Values estimated by a neural network (not calculations):

We ran ML-r2SCAN on GaAlS3 (Pna21) (at 300 K) and found that its median phonon lifetime (heat-carrying modes) is 28.3 ps.

We ran ML-r²SCAN+rVV10 on Si2O3 (disilicon trioxide) (R-3) (at 300 K) and found that its median phonon lifetime (heat-carrying modes) is 26.7 ps.

When Pu3Ge2Bi4Pt3O18 (P-1) (at 300 K) is calculated with ML-r²SCAN+U, the median phonon lifetime (heat-carrying modes) is 12.9 ps.

We ran ML-r²SCAN+rVV10 on TlSbOBr4 (C2) (at 300 K) and found that its median phonon lifetime (heat-carrying modes) is 3.30 ps.